Surrogate-model predictions

cubic V3Sn(110)/cubic Cs2PtCl6(100) was studied in ML-predicted r²SCAN+rVV10 (remark: this method failed a lab check: work of separation), where its ideal work of separation equals 1.49 J m-2.
Within ML-predicted r²SCAN+rVV10, hexagonal AlN(0001)A/trigonal SnS2(0001) is found to have an ideal work of separation of 1.2 J m-2.
AlB2-type YbSi2(10-11)/cubic TbHg(100) was studied in ML-predicted r²SCAN+rVV10, where its ideal work of separation equals 2.3 J m-2.
Within ML-predicted r²SCAN+rVV10, cubic HfW2(110)/cubic Co2MnSi(110) is found to have an ideal work of separation of 4.51 J m-2.
Within ML-predicted r²SCAN+rVV10, orthorhombic Ru2Si(001)/cubic ZrRu(100) is found to have an ideal work of separation of 4.55 J m-2.
Within ML-predicted r²SCAN+rVV10, NiAl(110) on Ti-ended Ti5Si3(0001) (Mn5Si3 structure) (remark: this method has passed no lab check, and failed one on pairs that react) is found to have an ideal work of separation of 2.73 J m-2.
orthorhombic Y3Ge4(001)/rutile CoF2(100) was studied in ML-predicted r²SCAN+rVV10 (remark: this method failed a lab check: work of separation), where its ideal work of separation equals 1.72 J m-2.
AuCu3-type TmIn3(110)/cubic FeRh(110) was studied in ML-predicted r²SCAN+rVV10, where its ideal work of separation equals 2.6 J m-2.